Approximate values from a learned model for materials that may not exist (not simulated directly).

Formula & Space group & System & Functional & Remark & Transition level ε(+1/0) measured from the VBM [eV] \\
\hline
PaOBr & C2/m & bromine self-interstitial ($\mathrm{Br_{i}}$) & ML-r2SCAN with HSE06 band edges & further charges may be stable & 0.31 \\